# Output of a DFT surrogate for known or invented materials

We ran ML-r2SCAN+rVV10 on Tl<sub>2</sub>BiFrI<sub>6</sub> (R3) and found that its estimated E<sub>g</sub> is 2.70 eV.

When the In<sub>0.25</sub>Ga<sub>0.75</sub>As<sub>0.6875</sub>Sb<sub>0.3125</sub>/In<sub>0.1875</sub>Al<sub>0.8125</sub>As<sub>0.8125</sub>Sb<sub>0.1875</sub> heterojunction (substrate: InP(110)) is calculated with ML-HSE06+SOC (remark: this method failed a lab check), the barrier height for electrons going from In<sub>0.25</sub>Ga<sub>0.75</sub>As<sub>0.6875</sub>Sb<sub>0.3125</sub> to In<sub>0.1875</sub>Al<sub>0.8125</sub>As<sub>0.8125</sub>Sb<sub>0.1875</sub> is 0.66 eV.

We ran an ML model of a dielectric-dependent hybrid+SOC on the β-Al<sub>1.5</sub>In<sub>0.25</sub>Ga<sub>0.25</sub>O<sub>3</sub>/β-Al<sub>0.75</sub>In<sub>0.5</sub>Ga<sub>0.75</sub>O<sub>3</sub> heterojunction (substrate: β-Al<sub>0.25</sub>In<sub>0.25</sub>Ga<sub>1.5</sub>O<sub>3</sub>(010)) (remark: this method failed a lab check) and found that its barrier height for holes going from β-Al<sub>1.5</sub>In<sub>0.25</sub>Ga<sub>0.25</sub>O<sub>3</sub> to β-Al<sub>0.75</sub>In<sub>0.5</sub>Ga<sub>0.75</sub>O<sub>3</sub> is -0.21 eV.

We ran ML-r2SCAN on Sr4OSe3 (P-43m) (remark: without LO-TO splitting) and found that its highest Γ-point phonon frequency is 318 cm^-1.